Neural-network predictions for real and hypothetical materials (not simulated directly)

Crystal; Symmetry; Method; Remark; Result
Zr2Au4Zn3; C2/m, #12; ML-DFT (r2SCAN); -; elastic constant (C44) 44 GPa
Sr5CrN4F2; P2_1, #4; ML-DFT (r2SCAN); -; hole density of states mass 5 m_e
Gd2S2ICl; P3m1, #156; ML-r2SCAN with spin–orbit coupling; -; conduction spin splitting 3 meV
Zr12Np; R-3m; ML-DFT (r2SCAN); -; interband ε2 (3 eV) 16
interface between Sc(0001) and Ti-terminated Ti5Si3(0001); -; ML-r2SCAN+rVV10; this method failed a lab check; contact angle 9 degrees
Ni2In2S5; P2/c, #13; ML-r2SCAN+U; -; largest atomic moment 1.5 μB
Sr2PdZn2; Amm2, #38; ML-DFT (r2SCAN); -; reflectance (633 nm) 64 %
CaTlTeI; P3m1; ML-r2SCAN+rVV10 shifted to the HSE06 gap; -; refractive index at 589 nm 2.6